Surrogate-model predictions

When ZrSiSe(001) covered by HfSi$_{2}$(010) is calculated with surrogate r2SCAN+rVV10, the work of separation per unit area is 2 J m⁻².

We ran surrogate r2SCAN+rVV10 on I4/m Nb21S8(110) on Fm-3m Au(110) and found that its work of separation per unit area is 4 J m⁻².

We ran surrogate r2SCAN+rVV10 on CoGe$_{2}$(110) covered by Co$_{2}$Al$_{9}$(101) and found that its work of separation per unit area is 3.5 J m⁻².

When NbTe$_{4}$(100) covered by LiPd(0001) is calculated with surrogate r2SCAN+rVV10, the work of separation per unit area is 1.7 J m⁻².

We ran surrogate r2SCAN+rVV10 on GaAsO$_{4}$(0001) covered by Ti$_{3}$InN(111) (remark: this method failed a lab check: work of separation) and found that its work of separation per unit area is 3.6 J m⁻².

When SiO$_{2}$(101) [P4$_{1}$2$_{1}$2] covered by YPd$_{3}$(111) is calculated with surrogate r2SCAN+rVV10 (remark: this method failed a lab check: work of separation), the work of separation per unit area is 2.6 J m⁻².

When Fd-3m YNi2(110) on P4/mmm Sr2Nb5O9(001) is calculated with surrogate r2SCAN+rVV10, the work of separation per unit area is 2.6 J m⁻².

We ran surrogate r2SCAN+rVV10 on Si(111) covered by Pd$_{7}$Se$_{4}$(010) (remark: this method failed a lab check: work of separation) and found that its work of separation per unit area is 2.6 J m⁻².